Formula, Space group, System, Theory, Remark, (-1/0) defect level below the bottom of the conduction band [eV]
platinum diphosphide, Pa3̄, Si-on-P substitution, ML-HSE06, further charges may be stable, 1.68
CdAu₂SiS₄, P4̄, Pb-on-Cd substitution, ML-r2SCAN+rVV10 with HSE06 band edges, further charges may be stable, 0.28
Mg₂ZnSe₂S, Cmc2₁, Sc-on-Mg substitution, ML-HSE06, further charges may be stable, 0.01
Y6SeO12, R-3, Nb on Y's site, ML-r2SCAN with HSE06 band edges, further charges may be stable, 0.43
HgCd3Se4, Pmn21, Li on Hg's site, ML-r2SCAN+rVV10 with HSE06 band edges, further charges may be stable, 1.12
Y2O3, Pnma, Mg on Y's site, ML-r2SCAN with HSE06 band edges, further charges may be stable, 3.45
Ba₂NF, Fd3̄m, interstitial N, ML-r2SCAN with HSE06 band edges, further charges may be stable, 0.56
Ga₂FeAg₃AsS₈, Pmn2₁, missing Ag atom, ML-r2SCAN with HSE06 band edges, further charges may be stable, 1.54
NdCrO4Cl, C2/m, O on Cl's site, ML-r2SCAN with HSE06 band edges, further charges may be stable; 4f levels left out, 1.05
Ba₂ZrTiO₆, Fm3̄m, Au-on-Zr substitution, ML-HSE06, further charges may be stable, 2.30
Cu2ZnSiTe2S2, C2, N on Te's site, ML-r2SCAN with HSE06 band edges, further charges may be stable, 1.71
AlIBr₆, P2₁, Mg-on-Al substitution, ML-r2SCAN+rVV10 with HSE06 band edges, further charges may be stable, 1.81
GeAs2, Pbam, Ge vacancy, ML-HSE06, further charges may be stable, 0.41
BaCa₂O₃, P4̄2₁m, N-on-O substitution, ML-r2SCAN with HSE06 band edges, further charges may be stable, 1.89
HgZnSe₂, P4̄m2, Se-on-Zn antisite, ML-HSE06, further charges may be stable, 0.01
Zr₂N₂S, Immm, N-on-S antisite, ML-DD-RSH-CAM, further charges may be stable, 2.58
GaSb, P63mc, Si on Ga's site, ML-r2SCAN+rVV10 with HSE06 band edges, further charges may be stable, 0.01
As2Se3, P21/c, Br on Se's site, ML-r2SCAN+rVV10 with HSE06 band edges, further charges may be stable, 0.47
Li₂HgGeSe₂S₂, Pmn2₁, missing Li atom, ML-r2SCAN with HSE06 band edges, further charges may be stable, 1.76
CuInRuS, I2₁2₁2₁, N-on-S substitution, ML-r2SCAN with HSE06 band edges, further charges may be stable, 0.64
selenium(IV) oxide, Pbca, Nd-on-Se substitution, ML-r2SCAN+rVV10 with HSE06 band edges, further charges may be stable; 4f levels left out, 2.50
gallium(III) nitride, F4̄3m, C-on-N substitution, ML-HSE06, further charges may be stable, 2.01
Zn₃TeS₂, Fdd2, Te-on-Zn antisite, ML-DD-RSH-CAM, further charges may be stable, 0.96
AuGaS2, Cc, Mg on Ga's site, ML-HSE06, further charges may be stable, 2.09